Formula  Symmetry  System  Theory  Remark  Result
YW3N4  Pm-3n, #223  -  ML-r2SCAN meta-GGA  -  plasma energy in r2SCAN 3.74 eV
OsRh6Ga5(010) slab  Cmmm, #65  -  ML-RPBE  -  adsorption energy of S by RPBE -0.93 eV
R-3m KSmS2(10-14) on Fd-3m C(100)  -  -  ML-r2SCAN+rVV10 with HSE06 band edges  4f levels left out  valence offset (film less substrate) -0.85 eV
ZnH32C22N12O10  Fdd2, #43  -  ML-r2SCAN meta-GGA  -  mean linear thermal expansion at 300 K 19.3 ppm/K
Ta4NiPbO12  C2/c, #15  -  ML-r2SCAN meta-GGA  -  electronic permittivity by r2SCAN 5.34
PaIr3(10-13) slab  P63/mmc, #194  -  ML-r2SCAN meta-GGA  -  surface energy 2.38 J/m2
V3AsN  Cmcm, #63  -  ML-r2SCAN meta-GGA  -  predicted band gap 0.00 eV
SrAl2As2  P63/mmc, #194  -  ML-r2SCAN+rVV10  -  bulk modulus 62 GPa
LaTcO4Cl  P-1, #2  -  ML-r2SCAN meta-GGA  -  hole mass 12.6 m_e
Ti3AlC  Cmcm  -  ML-DFT (PBEsol)  -  formation energy -0.64 eV/atom
Co2Ir  Cmcm, #63  -  ML-r2SCAN meta-GGA  -  plasma frequency 5.02 eV
Sr2ScVO6(100) slab  Fm-3m, #225  -  ML-r2SCAN meta-GGA  -  ionization energy 4.76 eV
CuZn(110) on SiO2(0001) (quartz structure)  -  -  ML-r2SCAN+rVV10 with HSE06 band edges  -  electron barrier 2.69 eV
InTe3Rh5Au3  P63/mmc, #194  -  ML-r2SCAN+rVV10  -  formation energy -0.18 eV/atom
Sr2Ge3O8(100) slab  C2/m, #12  from the bulk band edges  ML-r2SCAN meta-GGA  -  ionization energy 2.72 eV
amorphous HfO2 with a NiV metal gate  -  -  ML-r2SCAN meta-GGA  a learned potential made the glass; this method failed a lab check  effective work function 4.01 eV
Mn  I4/mmm, #139  phosphorus dissolved at low concentration  ML-r2SCAN meta-GGA  -  heat of solution from its element -0.84 eV
melt-quenched amorphous Zr20.1Ti10.4Ba4.2O65.3  -  -  ML-r2SCAN+rVV10  a learned potential made the glass  formation energy -3.55 eV/atom
KZnF3(100) (Pm-3m) covered by AuZn(110) (Pm-3m)  -  -  ML-r2SCAN+rVV10 with HSE06 band edges  this method failed a lab check  electron barrier 2.67 eV
film of Pd2B on Si(111)  -  -  ML-r2SCAN meta-GGA  -  interface energy -0.06 J/m²
Y2Fe4RhB4(311) slab  Fmmm, #69  -  ML-RPBE  -  adsorption energy of H by RPBE -0.83 eV
Sr2Zn3  Immm, #71  Zn vacancy diffusion, path: the easiest  ML-r2SCAN on a learned potential's paths  -  migration barrier 0.69 eV
melt-quenched amorphous La33.7Zr3.9P1.2O61.2  -  -  ML-r2SCAN+rVV10  a learned potential made the glass  Young's modulus 81 GPa
Na2BaSnS4  I-4, #82  -  ML-r2SCAN and r2SCAN+rVV10  -  static dielectric constant 10.0